formula & symmetry & system & theory & result \\
\hline
SrMg$_{2}$ScNb$_{2}$Zn$_{51}$ & No. 216 & - & ML-DFT (r2SCAN) & free-carrier plasma frequency 3.13 eV \\
Mn3RhN & P-4m2 & (001) surface & ML-DFT (r2SCAN) & ΔE_OH* (r2SCAN) -0.68 eV \\